Machine-learning estimates, not calculations

## 4H-SiC in P63mc, H in an interstitial position adjacent to a Sc-for-C substitution
ML-estimated HSE06 hybrid DFT results
remark: shallow levels aren't counted
transition level above valence band (+2/+1): 0.7 eV